Approximate values from a learned model (not simulated directly):

Crystal; Functional; Remark; Density [g cm⁻³]
melt-quenched amorphous AlTaSiOxNy (Al:Ta:Si = 52:32:16, O:N = 70:30); ML-r2SCAN+rVV10; a learned potential made the glass; 5.40
melt-quenched amorphous Hf0.36Ga0.26Al0.21La0.17O1.68; ML-r2SCAN+rVV10; a learned potential made the glass; 6.69
melt-quenched amorphous Ge0.09As0.07Te0.8Se0.04; ML-r2SCAN+rVV10; a learned potential made the glass; 5.50
amorphous Fe72P17C7Cr4; ML-r2SCAN meta-GGA; a learned potential made the glass; 7.02
melt-quenched amorphous Ga0.54Si0.23Se0.23; ML-r2SCAN+rVV10; a learned potential made the glass; 4.63
amorphous As19Sn23Sb7Se51; ML-r2SCAN+rVV10; a learned potential made the glass; 5.19
amorphous Al55Zr35Ni10 oxide; ML-r2SCAN+rVV10; a learned potential made the glass; 4.32
amorphous Mo45Co55; ML-r2SCAN meta-GGA; a learned potential made the glass; 9.70
melt-quenched amorphous W0.96Mg0.04O2.92; ML-r2SCAN+rVV10; a learned potential made the glass; 5.35
melt-quenched amorphous SiPOxNy (Si:P = 83:17, O:N = 40:60); ML-r2SCAN+rVV10; a learned potential made the glass; 2.85
melt-quenched amorphous Si0.78W0.17Ti0.05O2.17; ML-r2SCAN+rVV10; a learned potential made the glass; 3.00
amorphous Al60Ge26Na14 oxide; ML-r2SCAN+rVV10; a learned potential made the glass; 3.45
melt-quenched amorphous Ta0.45Sn0.15Te0.2Se0.2; ML-r2SCAN+rVV10; a learned potential made the glass; 9.78
melt-quenched amorphous Ta0.39Ge0.34Zr0.19Hf0.08O2.195; ML-r2SCAN+rVV10; a learned potential made the glass; 6.13
melt-quenched amorphous Ge–S (25 at.% Ge and 75 at.% S); ML-r2SCAN+rVV10; a learned potential made the glass; 2.48
amorphous In65W21Al14 oxide; ML-r2SCAN+rVV10; a learned potential made the glass; 6.54
amorphous Sb28Ga15Te48Se9; ML-r2SCAN+rVV10; a learned potential made the glass; 5.57
melt-quenched amorphous Zr0.63Ba0.37O1.63; ML-r2SCAN+rVV10; a learned potential made the glass; 5.30
melt-quenched amorphous Ge0.15Sb0.37Te0.48; ML-r2SCAN+rVV10; a learned potential made the glass; 5.81
amorphous Si76Hf12Al12 oxide; ML-r2SCAN+rVV10; a learned potential made the glass; 2.98
amorphous Al53Ca26Si21 oxide; ML-r2SCAN+rVV10; a learned potential made the glass; 2.85
amorphous Al50Hf28Sr22 oxide; ML-r2SCAN+rVV10; a learned potential made the glass; 5.34
melt-quenched amorphous Ti0.55Zr0.29Mg0.09Al0.07O1.875; ML-r2SCAN+rVV10; a learned potential made the glass; 4.35
a-W0.61Ti0.15B0.24; ML-r2SCAN meta-GGA; a learned potential made the glass; 14.72